Estimated by a model fitted to DFT

Task: estimate the ML-estimated HSE06 hybrid DFT result for the complex formed by a Li interstitial and C-site Ni in 3C-SiC (F4̄3m, cubic) (remark: shallow levels aren't counted).
Answer: transition level above valence band (+2/+1) 0.63 eV

Q: What does estimated HSE06 hybrid DFT give for the complex formed by Te-site I and Te-site C in cubic CdTe?
A: The binding energy (positive if they attract) (Fermi level at the conduction band's bottom) is 0.65 eV.

Task: estimate the ML-predicted HSE06 hybrid DFT result for the complex formed by Si-site Sn and N-site C in β-Si₃N₄.
Answer: binding energy (positive if they attract) (between neutral defects) 0.16 eV

Task: estimate the estimated r2SCAN meta-GGA result for Nᵢ migration in rhombohedral LiTaO₃ (R3c, rhombohedral) (-1 charge state).
Answer: migration barrier 0.92 eV

Task: estimate the ML-HSE06 hybrid DFT result for the complex formed by Ga-site Lu and Ga-site Be in monoclinic Ga₂O₃.
Answer: binding energy (positive if they attract) (Be_Ga(-1) + Lu_Ga(0) → Be_Ga–Lu_Ga(-1)) 0.21 eV

Task: estimate the estimated HSE06 hybrid DFT result for Ga on O's site next to Zn on Ge's site in rutile GeO2 (P42/mnm) (remark: shallow levels aren't counted).
Answer: transition level above valence band (+4/+3) 0.41 eV

Task: estimate the surrogate HSE06 hybrid DFT result for the complex formed by a missing O atom and In-site Be in cubic In₂O₃.
Answer: binding energy (positive if they attract) (Be_In(-1) + v_O(+2) → Be_In–v_O(+1)) 1.74 eV

Q: What does surrogate r2SCAN meta-GGA give for Pdᵢ migration in zircon-type ZrSiO₄ (I4₁/amd, tetragonal) (neutral)?
A: The migration barrier is 0.12 eV.

Task: estimate the ML-r2SCAN meta-GGA result for vacancy-assisted diffusion of substitutional Se on N sites in zinc-blende BN (F4̄3m, cubic) (-2 charge state).
Answer: migration barrier 6.25 eV

Task: estimate the surrogate HSE06 hybrid DFT result for the complex formed by a Li interstitial and a Li interstitial in B4 ZnO.
Answer: binding energy (positive if they attract) (between neutral defects) -0.32 eV

Task: estimate the ML-estimated r2SCAN meta-GGA result for Wᵢ migration in bixbyite Sc₂O₃ (Ia3̄, cubic) (+6 charge state).
Answer: migration barrier 2.64 eV

Task: estimate the ML-estimated r2SCAN meta-GGA result for Agᵢ migration in rutile TiO₂ (P4₂/mnm, tetragonal) (+3 charge state).
Answer: migration barrier 0.73 eV

Task: estimate the ML-HSE06 hybrid DFT result for the complex formed by a Na interstitial and a H interstitial in α-Ge.
Answer: binding energy (positive if they attract) (H_i(-1) + Na_i(+1) → H_i–Na_i(0)) 0.84 eV

Q: What does ML-HSE06 hybrid DFT give for the complex formed by Ga-site Zr and Ga-site Lu in zinc-blende GaAs?
A: The binding energy (positive if they attract) (Lu_Ga(0) + Zr_Ga(+1) → Lu_Ga–Zr_Ga(+1)) is 0.02 eV.

Q: What does ML-estimated HSE06 hybrid DFT give for the complex formed by Si-site P and Si-site Au in zinc-blende Si₀.₅Ge₀.₅ (F4̄3m, cubic) (ordered alloy phase)?
A: The binding energy (positive if they attract) (Au_Si(-2) + P_Si(+1) → Au_Si–P_Si(-1)) is 0.66 eV.

Q: What does surrogate HSE06 hybrid DFT give for As on Al's site next to Ti on Al's site in α-Al2O3 (R-3c) (remark: shallow levels aren't counted)?
A: The transition level above valence band (+2/+1) is 3.3 eV.

Task: estimate the ML-estimated HSE06 hybrid DFT result for the complex formed by a F interstitial and Ca-site Mg in cubic CaF₂ (remark: shallow levels aren't counted).
Answer: transition level above valence band (+1/0) 1.08 eV

Q: What does surrogate HSE06 hybrid DFT give for the complex formed by a Si interstitial and a substitutional Ag impurity in diamond cubic Si?
A: The binding energy (positive if they attract) (between neutral defects) is 3.09 eV.

Q: What does ML-predicted r2SCAN meta-GGA give for Feᵢ migration in rock-salt MgO (Fm3̄m, cubic) (+3 charge state)?
A: The migration barrier is 0.77 eV.

Q: What does estimated HSE06 hybrid DFT give for the complex formed by a Ni interstitial and S-site Te in zinc-blende ZnS (remark: shallow levels aren't counted)?
A: The transition level above valence band (+2/+1) is 0.73 eV.

Q: What does ML-predicted HSE06 hybrid DFT give for the complex formed by Hf-site Na and O-site N in monoclinic ordered Hf₀.₅Zr₀.₅O₂ (Pc, monoclinic) (ordered alloy phase)?
A: The binding energy (positive if they attract) (between neutral defects) is 3.82 eV.

Q: What does estimated HSE06 hybrid DFT give for the complex formed by a missing Sb atom and Ga-site W in zinc-blende GaSb?
A: The binding energy (positive if they attract) (W_Ga(+1) + v_Sb(-1) → W_Ga–v_Sb(0)) is 1.1 eV.

Task: estimate the ML-HSE06 hybrid DFT result for the complex formed by an O interstitial and O-site C in alpha-quartz SiO₂ (remark: shallow levels aren't counted).
Answer: transition level above valence band (-2/-4) 7.21 eV

Task: estimate the estimated HSE06 hybrid DFT result for the complex formed by W-site Zn and W-site K in tungstenite (WS₂) (P6₃/mmc, hexagonal).
Answer: binding energy (positive if they attract) (K_W(-1) + Zn_W(-2) → K_W–Zn_W(-3)) 0.51 eV

Task: estimate the surrogate HSE06 hybrid DFT result for the complex formed by In-site Zn and In-site Ca in cubic InP (F4̄3m, cubic).
Answer: binding energy (positive if they attract) (between neutral defects) 0.13 eV

Task: estimate the surrogate HSE06 hybrid DFT result for the complex formed by a vanadium interstitial and As-site S in CuAu-I ordered In₀.₅Ga₀.₅As (ordered alloy phase).
Answer: binding energy (positive if they attract) (Fermi level at mid-gap) -0.23 eV

Q: What does ML-r2SCAN meta-GGA give for vacancy-assisted diffusion of substitutional Fe on Zr sites in rock-salt ZrN (Fm3̄m, cubic)?
A: The migration barrier is 3.49 eV.

Q: What does surrogate HSE06 hybrid DFT give for the complex formed by Zr-site Y and O-site As in m-ZrO₂ (remark: shallow levels aren't counted)?
A: The transition level above valence band (+4/+2) is 2.03 eV.

Task: estimate the ML-HSE06 hybrid DFT result for the complex formed by a Ni interstitial and O-site Si in rhombohedral LaAlO₃ (R3̄c, rhombohedral).
Answer: binding energy (positive if they attract) (Si_O(+4) + Ni_i(+2) → Si_O–Ni_i(+6)) -0.29 eV

Q: What does surrogate HSE06 hybrid DFT give for the complex formed by Y-site Zr and Y-site B in cubic Y₂O₃ (Ia3̄, cubic)?
A: The binding energy (positive if they attract) (Fermi level at mid-gap) is 0.39 eV.

Q: What does surrogate r2SCAN meta-GGA give for vacancy-assisted diffusion of substitutional Au on N sites in WC-type TaN (P6̄m2, hexagonal)?
A: The migration barrier is 5.02 eV.

Task: estimate the surrogate HSE06 hybrid DFT result for the complex formed by an O antisite on the Zn site and an O antisite on the Ga site in monoclinic indium gallium zinc oxide (InGaZnO₄) (P2/m, monoclinic) (ordered alloy phase).
Answer: binding energy (positive if they attract) (O_Ga(+1) + O_Zn(0) → O_Ga–O_Zn(+1)) 1.37 eV